Machine-learning estimates, not calculations

ML-predicted DFT-HSE06 predicts that the F_O–La_Al center in θ-Al2O3 (remark: shallow levels aren't counted) has a (2+/+) CTL above the VBM of 0.14 eV.
estimated DFT-r2SCAN predicts that interstitial vanadium diffusion in 4H-SiC (+2 charge state) has a migration barrier of 3.1 eV.
ML-DFT-HSE06 predicts that the Mo_La–K_i center in hexagonal La2O3 (remark: shallow levels aren't counted) has a (2+/+) CTL above the VBM of 3.73 eV.
ML-predicted DFT-HSE06 gives interstitial Fe (Fe_i) diffusion in wurtzite AlN (+1 charge state) a migration barrier of 1.24 eV.
ML-predicted DFT-HSE06 predicts that the Re_Ga–Li_i center in wurtzite GaN (remark: shallow levels aren't counted) has a (3+/2+) CTL above the VBM of 1.09 eV.
estimated DFT-HSE06 predicts that the W_Ga–Na_i center in β-Ga2O3 (remark: shallow levels aren't counted) has a (3+/2+) CTL above the VBM of 2.06 eV.
surrogate DFT-HSE06 predicts that the Ni_i–Ni_i center in zinc-blende InP (remark: shallow levels aren't counted) has a (2+/+) CTL above the VBM of 0.31 eV.
surrogate DFT-HSE06 predicts that the Cd_Hf–W_Hf center in ferroelectric orthorhombic HfO2 (remark: shallow levels aren't counted) has a (3+/2+) CTL above the VBM of 0.18 eV.